Output of a DFT surrogate for known or invented materials:

Calculations on CaMgSi$_4$ [F$\bar{4}$3m, #216] with ML-r²SCAN yield a predicted band gap with spin-orbit coupling of 0.00 eV.
With ML-r2SCAN+rVV10, we obtain for cesium tetrafluoroaurate [C2/c, #15] a zero point energy of 42.5 meV/atom.
Calculations on K5AuO2Te [R3m] with ML-r2SCAN+rVV10 shifted to the HSE06 gap yield a refractive index at 589 nm (along c) of 1.98.
Calculations on Ba2Sr2Zn5Ge3Au6 [P3m1] with ML-r²SCAN yield a permittivity at 633 nm (ε2) of 16.0.
With ML-r²SCAN, we obtain for a neutral W vacancy in Fe2WAl [I4mm] (W-rich) a change of net moment of 0.36 μB.
With ML-PBEsol+U, we obtain for Ni$_3$O$_4$Sr [Ama2, #40] a size of hydrostatic d of 0.24 pC/N.
With ML-r²SCAN, we obtain for Y2PtZn [P4/mmm] a predicted band gap with spin-orbit coupling of 0.00 eV.
Calculations on C3H9Cl3GaSP [Cc] with ML-r2SCAN+rVV10 shifted to the HSE06 gap yield a Abbe number of 41.2.